Estimates, from a fitted model

# ML-estimated highest phonon frequency [cm⁻¹]
Ca0.96Yb0.04Fe2P2 = 396
Ag₀.₉₂₈Na₂.₀₇Y₀.₉₅Sb₀.₀₅Cl₆ = 275
V₃Fe₅O₁₅ = 906
TiAg₂F₆ = 641
Al₂MoO₆ = 927
Au₂CuI₈ = 192
Cs₂HgBrF₉ = 589
Eu₀.₆Gd₀.₄NbO₃ = 679